Surrogate-model predictions for real and hypothetical materials.

Task: estimate the ML-r²SCAN result for Sr6In2N (Fm-3m).
Answer: bulk modulus 27 GPa

Q: What does ML-r²SCAN give for hexagonal CuSnZr (P6_3mc)?
A: The bulk modulus is 116 GPa.

Q: What does ML-LDA give for orthorhombic CuSn8Sr4 (Pmm2)?
A: The bulk modulus is 45 GPa.

Q: What does ML-r²SCAN give for tetragonal Pd2Sb2TiZr (I-42d)?
A: The bulk modulus is 124 GPa.

Task: estimate the ML-r²SCAN result for orthorhombic Rh2Si4Ta3W3Zr3 (Pmm2).
Answer: bulk modulus 218 GPa

Q: What does ML-r²SCAN give for triclinic Ba2Ga2K2O14Te3 (P-1)?
A: The bulk modulus is 70 GPa.

Task: estimate the ML-r²SCAN result for Ag5GeBiPdF14 (P-1).
Answer: bulk modulus 43 GPa

Task: estimate the ML-r²SCAN+U result for Ca16Cr15PO48 (P-1).
Answer: bulk modulus 194 GPa